Machine-learning estimates, not calculations

[ML-DFT-HSE06] monoclinic HfO2 (P21/c), As on O's site next to interstitial Na: pairing energy (positive if bound) for As(O)′ + Naᵢ′ → (As(O)-Naᵢ)′′ = 0.42 eV
[estimated DFT-HSE06] 4H-SiC (P63mc), Be on C's site next to Sc on Si's site: pairing energy (positive if bound) for neutral defects = 1.71 eV
[ML-estimated DFT-HSE06] α-Al₂O₃, complex of a vacancy on the Al sublattice and Cd on the Al site: pairing energy (positive if bound) for Cd(Al)′ + V(Al)′ → (Cd(Al)-V(Al))′′ = 0.24 eV